Surrogate-model predictions for materials that may not exist (not calculations).

Task: estimate the ML-r2SCAN+rVV10 result for BeCl$_2$ (beryllium chloride) (Ibam, no. 72) (calculated at 300 K).
Answer: wave-like tunneling share of κ$_L$ in percent 4.1

Q: What does ML-r2SCAN+rVV10 give for In$_2$AlSb$_3$ (I-4m2, no. 119) (calculated at 300 K)?
A: The wave-like tunneling share of κ$_L$ in percent is 0.6.

Q: What does ML-r2SCAN give for Ca$_3$Nb$_2$O$_8$ (C2/m, no. 12) (calculated at 300 K)?
A: The wave-like tunneling share of κ$_L$ in percent is 11.7.

Q: What does ML-r2SCAN+rVV10 give for Ba$_6$Sr$_5$Ca$_4$Sc$_{10}$As$_{20}$ (C2/m, no. 12) (calculated at 300 K)?
A: The wave-like tunneling share of κ$_L$ in percent is 12.1.

Q: What does ML-r2SCAN+rVV10 give for Ba$_2$SrGa$_2$As$_4$ (C2/m, no. 12) (calculated at 300 K)?
A: The wave-like tunneling share of κ$_L$ in percent is 6.4.

Task: estimate the ML-r2SCAN result for Nd3SbO7 (Pnma) (at 300 K).
Answer: wave-like tunneling share of κ$_L$ in percent 22.4

Task: estimate the ML-r2SCAN+rVV10 result for MgBe$_2$CdTe$_2$Se$_2$ (Cc, no. 9) (calculated at 300 K).
Answer: wave-like tunneling share of κ$_L$ in percent 1.1

Task: estimate the ML-r2SCAN result for Ca$_2$Ge$_4$O$_9$F$_2$ (C2/m, no. 12) (calculated at 300 K).
Answer: wave-like tunneling share of κ$_L$ in percent 16.5

Q: What does ML-r2SCAN+rVV10 give for LiSb$_2$F$_7$ (Pnma, no. 62) (calculated at 300 K)?
A: The wave-like tunneling share of κ$_L$ in percent is 41.6.

Task: estimate the ML-r2SCAN+U result for FeMoF$_6$ (P-1, no. 2) (calculated at 300 K).
Answer: wave-like tunneling share of κ$_L$ in percent 7.6

Task: estimate the ML-r2SCAN+U result for Si$_2$La$_2$NiTe$_2$O$_{12}$ (R-3, no. 148) (calculated at 300 K).
Answer: wave-like tunneling share of κ$_L$ in percent 16.3

Task: estimate the ML-r2SCAN+U result for MgMnSb$_2$P$_2$O$_{10}$ (P2$_1$/c, no. 14) (calculated at 300 K).
Answer: wave-like tunneling share of κ$_L$ in percent 19.3

Task: estimate the ML-r2SCAN+U result for MgPbTeO$_6$ (P312, no. 149) (calculated at 300 K).
Answer: wave-like tunneling share of κ$_L$ in percent 3.0

Q: What does ML-r2SCAN give for BaSnS$_3$ (Cmcm, no. 63) (calculated at 300 K)?
A: The wave-like tunneling share of κ$_L$ in percent is 7.0.

Q: What does ML-r2SCAN+U give for CoMnWO$_6$ (P-31c, no. 163) (calculated at 300 K)?
A: The wave-like tunneling share of κ$_L$ in percent is 5.1.

Q: What does ML-r2SCAN give for Ni$_3$La$_2$O$_5$F$_2$ (I4/mmm, no. 139) (calculated at 300 K)?
A: The wave-like tunneling share of κ$_L$ in percent is 16.2.

Q: What does ML-r2SCAN give for Sr3HfGe2O9 (P-3m1) (at 300 K)?
A: The wave-like tunneling share of κ$_L$ in percent is 11.1.

Q: What does ML-r2SCAN give for SnO (stannous oxide) (Imm2, no. 44) (calculated at 300 K)?
A: The wave-like tunneling share of κ$_L$ in percent is 0.7.

Q: What does ML-r2SCAN+U give for Ti18Ta2O41 (C2) (at 300 K)?
A: The wave-like tunneling share of κ$_L$ in percent is 36.5.

Q: What does ML-r2SCAN give for Fe$_6$Mo$_9$W$_6$O$_{46}$ (I422, no. 97) (calculated at 300 K)?
A: The wave-like tunneling share of κ$_L$ in percent is 16.4.

Q: What does ML-r2SCAN+U give for CoCu3Ag3RuF16 (P-31c) (at 300 K)?
A: The wave-like tunneling share of κ$_L$ in percent is 39.7.

Task: estimate the ML-r2SCAN result for Hf2ZrTi3O12 (Cmmm) (at 300 K).
Answer: wave-like tunneling share of κ$_L$ in percent 23.1

Q: What does ML-r2SCAN give for Ca2Cr3In5Se2S12 (P1) (at 300 K)?
A: The wave-like tunneling share of κ$_L$ in percent is 17.0.

Task: estimate the ML-r2SCAN result for KBeAs (P6$_3$/mmc, no. 194) (calculated at 300 K).
Answer: wave-like tunneling share of κ$_L$ in percent 0.7

Task: estimate the ML-r2SCAN result for SrNiPt2O6 (Pm) (at 300 K).
Answer: wave-like tunneling share of κ$_L$ in percent 1.1

Q: What does ML-r2SCAN give for Na$_3$AlF$_6$ (trisodium hexafluoroaluminate) (Pna2$_1$, no. 33) (calculated at 300 K)?
A: The wave-like tunneling share of κ$_L$ in percent is 42.6.

Task: estimate the ML-r2SCAN+rVV10 result for RbBaSb (P4/nmm, no. 129) (calculated at 300 K).
Answer: wave-like tunneling share of κ$_L$ in percent 8.6

Q: What does ML-r2SCAN+U give for Rb$_4$MnMo$_4$O$_{15}$ (P-3, no. 147) (calculated at 300 K)?
A: The wave-like tunneling share of κ$_L$ in percent is 35.1.

Q: What does ML-r2SCAN give for CdTaF$_7$ (P2$_1$/m, no. 11) (calculated at 300 K)?
A: The wave-like tunneling share of κ$_L$ in percent is 35.9.

Q: What does ML-r2SCAN give for Ag$_6$W$_2$SeO$_9$ (P-1, no. 2) (calculated at 300 K)?
A: The wave-like tunneling share of κ$_L$ in percent is 40.4.

Q: What does ML-r2SCAN+rVV10 give for Rb2LiVTe4 (P2/c) (at 300 K)?
A: The wave-like tunneling share of κ$_L$ in percent is 24.0.

Task: estimate the ML-r2SCAN result for LuTaO$_4$ (lutetium tantalate) (Pbcn, no. 60) (calculated at 300 K).
Answer: wave-like tunneling share of κ$_L$ in percent 6.2